Learned estimates of DFT results for possibly hypothetical materials.

We ran ML-r2SCAN on tetragonal CoRh$_{3}$O$_{6}$(101) (I4$_{1}$/amd, #141) and found that its specific surface energy is 1.4 J/m². We ran ML-r²SCAN+rVV10 on holmium arsenide (100) (Fm$\bar{3}$m)/Y$_{2}$MoO$_{6}$(010) (C2/c), lattice match 2 (remark: this method failed a lab check) and found that its work of interfacial separation is 1.1 J/m². We ran an ML model of a dielectric-dependent hybrid + SOC on the strontium stannate/LaAl$_{0.75}$Sc$_{0.25}$O$_{3}$ interface grown on YAlO$_{3}$(001) (remark: this method failed a lab check) and found that its CBO (LaAl$_{0.75}$Sc$_{0.25}$O$_{3}$ − SrSnO$_{3}$) is 1.9 eV. We ran ML-r2SCAN on hexagonal AlTi$_{9}$As$_{12}$ (P$\bar{6}$m2, #187) and found that its G is 57 GPa. We ran ML-HSE06 on monoclinic ordered Cs$_{0.5}$Rb$_{0.5}$NO$_{3}$ (C2/c, #15) and found that its estimated E$_{gap}$ is 5.2 eV. When trigonal BiScRuO$_{6}$ (P312, #149) is calculated with ML-HSE06, the estimated E$_{gap}$ is 0.0 eV. When alumina(100) (C2/m) with a scandium trialuminide (100) (Pm$\bar{3}$m) overlayer is calculated with ML-r²SCAN+rVV10 with HSE06 band edges (remark: this method failed a lab check), the Schottky barrier height for electrons is 1.7 eV. We ran ML-r2SCAN on hexagonal Lu$_{5}$Y$_{3}$(0001) (P6$_{3}$/mcm, #193) and found that its work function φ is 3.3 eV. We ran ML-HSE06 on the silicon self-interstitial in orthorhombic scandium disilicate (Sc$_{2}$Si$_{2}$O$_{7}$) (Pnma, #62) (remark: further charges may be stable) and found that its (+1/0) thermodynamic transition level above the valence band edge is 4.7 eV. When the In$_{0.5}$Ga$_{0.5}$As/Al$_{0.9375}$Ga$_{0.0625}$As$_{0.6875}$Sb$_{0.3125}$ interface grown on InP(110) is calculated with ML-HSE06 + SOC (remark: this method failed a lab check), the CBO (Al$_{0.9375}$Ga$_{0.0625}$As$_{0.6875}$Sb$_{0.3125}$ − In$_{0.5}$Ga$_{0.5}$As) is 0.9 eV. We ran ML-r²SCAN with HSE06 band edges on a vacancy on the oxygen sublattice in orthorhombic yttrium oxytungstate (Y$_{2}$WO$_{6}$) (Pmn2$_{1}$, #31) (at the defect's most favorable μ limit) (remark: further charges may be stable) and found that its formation energy for E$_{F}$ in the middle of the band gap is -0.8 eV. When amorphous Pd61La39 oxide is calculated with ML-r²SCAN+rVV10 (remark: a learned potential made the glass), the mass density ρ$_{m}$ is 6.2 g/cm³.